## Al₅GeN₁₁W₂Zn in P2₁, #4
ML-r2SCAN + spin-orbit coupling results
spin-splitting parameter α of the valence band: 0.104 eV Å

## N₃OY₂ in C2/m, #12
ML-r2SCAN + spin-orbit coupling results
spin-splitting parameter α of the valence band: 0.000 eV Å